Machine-learning estimates for possibly hypothetical materials (not calculations):

PdAsSe3 (P21/m)
functional: ML-r2SCAN+rVV10
interband ε2 (1.25 eV): 22.0

In4PtLa (Cmcm, orthorhombic)
functional: ML-r2SCAN
width of hyperbolic range: 0.000 eV

La3Ir2AgZr3 (P-62m)
functional: ML-r2SCAN
cohesive energy with spin-orbit coupling: 5.44 eV/atom

ScCoCuSn (F-43m)
functional: ML-r2SCAN
volume: 15.6 Å³ per atom